# Properties predicted by machine learning

compound  method  remark  hole barrier from the first layer into the second [eV]
PbZrxGe1−xO3 (x = 0.25)/BaTixGe1−xO3 (x = 0.5) interface grown on La0.5Bi0.5In0.5Lu0.5O3(001)  an ML model of a dielectric-dependent hybrid+SOC  this method failed a lab check  0.5
SrGeO3/PbZrO3 interface grown on BiAlO3(001)  an ML model of a dielectric-dependent hybrid+SOC  this method failed a lab check  -1.1
BaSnxGe1−xO3 (x = 0.75)/KNbO3 interface grown on AgTaO3(001)  an ML model of a dielectric-dependent hybrid+SOC  this method failed a lab check  -0.2
β-Al0.5In0.25Ga1.25O3/β-AlxIn1−xGaO3 (x = 0.5) interface grown on β-Al1.5In0.5O3(001)  an ML model of a dielectric-dependent hybrid+SOC  this method failed a lab check  -0.2
KTaO3/K0.5Ag0.5Nb0.75Sb0.25O3 on NaTaO3(001)  an ML model of a dielectric-dependent hybrid+SOC  this method failed a lab check  -0.5
CaHfO3/NaTaxSb1−xO3 (x = 0.5) interface grown on Cs0.5Na0.5Ta0.75Sb0.25O3(001)  an ML model of a dielectric-dependent hybrid+SOC  this method failed a lab check  0.2
β-AlInxGa1−xO3 (x = 0.5)/β-(AlxGa1−x)2O3 (x = 0.75) interface grown on β-AlGaO3(010)  an ML model of a dielectric-dependent hybrid+SOC  this method failed a lab check  0.2
Sr0.5Pb0.5TiO3/Y0.5Bi0.5Al0.25Sc0.75O3 on PbTiO3(001)  an ML model of a dielectric-dependent hybrid+SOC  this method failed a lab check  0.0
LaInO3/SrZrxHf1−xO3 (x = 0.75) interface grown on NdScO3(001)  an ML model of a dielectric-dependent hybrid+SOC  this method failed a lab check  0.8
β-Al0.75In0.5Ga0.75O3/β-(AlxGa1−x)2O3 (x = 0.375) interface grown on β-Al0.5Ga1.5O3(−201)  an ML model of a dielectric-dependent hybrid+SOC  this method failed a lab check  0.5
PbHfO3/PbTi0.75Ge0.25O3 on LSAT(001)  an ML model of a dielectric-dependent hybrid+SOC  this method failed a lab check  -0.2
AgNbO3/SrTiO3 interface grown on SrSn0.75Ti0.25O3(001)  an ML model of a dielectric-dependent hybrid+SOC  this method failed a lab check  0.4
LaYO3/PbZr0.75Sn0.25O3 on KTaO3(001)  an ML model of a dielectric-dependent hybrid+SOC  this method failed a lab check  -0.6
CaSnO3/SrSnO3 interface grown on PbHfO3(001)  an ML model of a dielectric-dependent hybrid+SOC  this method failed a lab check  0.0
PbSn0.75Ti0.25O3/SrHf0.25Sn0.75O3 on Sr0.5Pb0.5Hf0.75Ge0.25O3(001)  an ML model of a dielectric-dependent hybrid+SOC  this method failed a lab check  1.2
LaAlxY1−xO3 (x = 0.25)/SrSnO3 interface grown on SrSnO3(001)  an ML model of a dielectric-dependent hybrid+SOC  this method failed a lab check  0.7
YScxIn1−xO3 (x = 0.75)/LaScO3 interface grown on KNbO3(001)  an ML model of a dielectric-dependent hybrid+SOC  this method failed a lab check  -0.1
AgNbO3/Ba0.5Sr0.5Hf0.25Sn0.75O3 interface grown on GdScO3(001)  an ML model of a dielectric-dependent hybrid+SOC  this method failed a lab check  1.4
La0.5Y0.5Al0.5In0.5O3/LaxY1−xGaO3 (x = 0.5) interface grown on KNbO3(001)  an ML model of a dielectric-dependent hybrid+SOC  this method failed a lab check  -0.1
NaTaO3/CaSnO3 interface grown on KTaO3(001)  an ML model of a dielectric-dependent hybrid+SOC  this method failed a lab check  0.6
BaxSr1−xHfO3 (x = 0.5)/K0.5Ag0.5Ta0.5Nb0.5O3 interface grown on La0.5Bi0.5In0.5Y0.5O3(001)  an ML model of a dielectric-dependent hybrid+SOC  this method failed a lab check  -0.7
β-(InxGa1−x)2O3 (x = 0.125)/β-AlGaO3 interface grown on β-AlIn0.25Ga0.75O3(010)  an ML model of a dielectric-dependent hybrid+SOC  this method failed a lab check  0.0
KTaO3/KTaxSb1−xO3 (x = 0.25) interface grown on LaScO3(001)  an ML model of a dielectric-dependent hybrid+SOC  this method failed a lab check  0.2
KxAg1−xNbO3 (x = 0.5)/BaxPb1−xTiO3 (x = 0.5) interface grown on PbSnO3(001)  an ML model of a dielectric-dependent hybrid+SOC  this method failed a lab check  -0.3